Estimated by a model fitted to DFT

Within ML-estimated r2SCAN+rVV10, Ta(110) on a HoHg(110) substrate is found to have an interfacial work of separation of 3.03 J m⁻².